Approximate values: calculated results with some random noise added.

Note that the approximate HSE pairing energy (positive if bound) for neutral defects for a Ga–H defect pair (Ga_Si–H_i) in 4H-SiC (P63mc) is about 2.5 eV.
What does approximate HSE give for the pairing energy (positive if bound) for neutral defects of a S–Zn defect pair (S_N–Zn_Ga) in wurtzite GaN? 3.3 eV.
For the pairing energy (positive if bound) for neutral defects for a Ga–Ga defect pair (Ga_In–Ga_In) in bixbyite In2O3 (Ia-3), the approximate HSE value is 0.32 eV.
In the case of a Mg–Mg defect pair (Mg_Ti–Mg_Ti) in antiferrodistortive SrTiO3 (remark: sensitive to the host's soft mode; the perfect host can distort, which the reference lacks; the host may rearrange around Mg_Ti–Mg_Ti(0); the host may rearrange around Mg_Ti(0)), the pairing energy (positive if bound) for neutral defects from approximate HSE is about 0.2 eV.
Here the pairing energy (positive if bound) for neutral defects for Cd on Ga's site next to a vacancy of P in zinc-blende GaP (F-43m) (remark: v_P can rearrange into a lower defect) is given by approximate HSE as 2.68 eV.
For As on Ge's site next to Bi on Ge's site in diamond-cubic Ge (Fd-3m), approximate HSE gives the pairing energy (positive if bound) for neutral defects as 1.08 eV.
For a Li–Mg defect pair (Li_Zn–Mg_Zn) in wurtzite ZnO (P63mc) (remark: a level of Li_Zn(0) may be missing; Li_Zn probably holds its hole too weakly here), approximate HSE gives the pairing energy (positive if bound) for neutral defects as -0.31 eV.
For Ga on As's site next to Se on As's site in zinc-blende GaAs (F-43m), we find the approximate HSE pairing energy (positive if bound) for neutral defects to be about 1.19 eV.
